Approximate values: calculated results with some random noise added.

Our approximate r2SCAN+rVV10 with HSE06 band edges estimate of the valence-band offset (film minus the substrate) for orthorhombic GeS(100) on top of hexagonal BN(0001) is about 1.78 eV.
Within approximate r2SCAN+rVV10 with HSE06 band edges, the valence-band offset (film minus the substrate) for orthorhombic Sr₂GeSe₄(100) on top of cubic CaF₂(110) comes to about 4.46 eV.
Based on approximate r2SCAN+rVV10 with HSE06 band edges, the valence-band offset (film minus the substrate) for tetragonal Pb₂ZrTiO₆(110) [perovskite (100)] on top of tetragonal InGaP₂(001) [zincblende (100)] is estimated at about -0.21 eV.
In this work, the valence-band offset (film minus the substrate) for hexagonal BeO(10-10) on top of rhombohedral RbSmS₂(10-14) (remark: 4f levels left out) at the approximate r2SCAN+rVV10 with HSE06 band edges level is about -1.79 eV.
